Estimates, from a fitted model

Keep in mind that the ML-estimated band gap of CsFNb$_2$Se$_{10}$ is 1.41 electron volts.

Similarly, the ML-estimated band-gap energy of Na$_2$O$_{0.95}$Se$_{0.05}$ is 3.9 eV.